Estimates for ideal, clean interfaces

Within ML-r2SCAN+rVV10, Mo$_3$Ga(111)/Mo$_3$Ge(111) is found to have a W$_{sep}$ of 5.81 J/m2.
Within ML-r2SCAN+rVV10, P-3m1 Ti2O(10-10) on I41/amd ScPO4(110) (remark: this method failed a lab check: work of separation) is found to have a W$_{sep}$ of 2.03 J/m2.
I4/mmm SrGa4(103) on Pnma Ni2Si(100) was studied in ML-r2SCAN+rVV10, where its W$_{sep}$ equals 2.63 J/m2.
Within ML-r2SCAN+rVV10, TmMg(100)/NiAl(110) is found to have a W$_{sep}$ of 2.83 J/m2.
F-43m GaSb(111)A on Fm-3m PbS(111) was studied in ML-r2SCAN+rVV10, where its W$_{sep}$ equals 0.48 J/m2.
Within ML-r2SCAN+rVV10, Pd$_2$B(101)/GaP(110) (remark: this method failed a lab check: work of separation) is found to have a W$_{sep}$ of 1.48 J/m2.
Within ML-r2SCAN+rVV10, Pm-3m HfIr3(100) on Pm-3m BaSnO3(100) (remark: this method failed a lab check: work of separation) is found to have a W$_{sep}$ of 2.72 J/m2.
Within ML-r2SCAN+rVV10, NbC(100)/Fe$_3$Al$_2$Si$_4$(021) is found to have a W$_{sep}$ of 2.76 J/m2.